As a reference point, S0.75Pd0.25As has an ML-estimated E_g of 0.77 eV.
LiAlSnSe4 possesses an ML-estimated band gap of 2.43 electron volts.
Per our discussion, KAg0.85Pd0.15C2 has an ML-estimated highest phonon frequency of 2000 cm-1.
For Cs4InTaCl12, the room-temperature ML-estimated E_g is 4.1 eV.